Crystal & Symmetry & Case & Functional & Remark & Result \\
\hline
In₃AgSb₂Te₂ & P4̄m2 & Hᵢ & an ML model of the study of a defect (r²SCAN+rVV10, against HSE06's band edges) & further charges may be stable & defect's formation energy in mid-gap, under the growth that favours it 1.52 eV \\
Ca(001) in contact with β-gallia-type Al₂O₃(100) & - & - & ML-r²SCAN+rVV10 with HSE06 band edges & - & electron barrier 1.11 eV \\
Cs2RaZn3Te5 & P213 & - & ML-r²SCAN & - & electronic permittivity 5.79 \\
Al₀.₄₃₇₅Ga₀.₅₆₂₅As₀.₅P₀.₅/SiGe (15.625% Ge) heterojunction on a (110) GaAs substrate & - & - & ML-HSE06 with spin–orbit coupling & this method failed a lab check & electron barrier from the first layer into the second -0.51 eV \\
GdB6 on SiGe(110) & - & - & ML-r²SCAN with HSE06 band edges & this method failed a lab check; 4f levels left out & electron barrier 0.57 eV \\
β-AlGaO₃/β-Al₀.₇₅In₀.₂₅GaO₃ heterojunction on a (010) β-Al₀.₅Ga₁.₅O₃ substrate & - & - & an ML model of a dielectric-dependent hybrid with spin–orbit coupling & this method failed a lab check & hole barrier from the first layer into the second -0.04 eV \\
Li₆RbSbO₆ & R3̄m & - & ML-r²SCAN & - & shear modulus 60 GPa \\
LiPd(0001)/GeSe(100) interface & - & - & ML-r²SCAN+rVV10 with HSE06 band edges & this method failed a lab check & electron barrier 0.44 eV \\
film of Pd(111) on Ir₂P(111) & - & - & ML-r²SCAN+rVV10 & this method failed a lab check & work of separation 3.65 J/m² \\
WC(101̄0)/CsCl(110) interface & - & - & ML-r²SCAN+rVV10 with HSE06 band edges & this method failed a lab check & electron barrier 4.58 eV \\
amorphous Si78Ta17Al5 oxynitride with 19% N & - & - & ML-r²SCAN & a learned potential made the glass & formation energy -2.48 eV/atom \\
Ta₂Ti₃Zn₂O₁₃(101) slab & P1̄ & - & ML-r²SCAN & - & surface energy 1.03 J/m² \\